Machine-learning estimates, not calculations

ML-estimated r²SCAN+rVV10 predicts that a cubic ZnSe(100)/orthorhombic La<sub>2</sub>TiO<sub>5</sub>(100) stack has an interface separation energy of 1.18 J/m2. ML-estimated r²SCAN+rVV10 predicts that a tetragonal BaO<sub>2</sub>(110)/cubic PbSe(110) stack has an interface separation energy of 0.48 J/m2.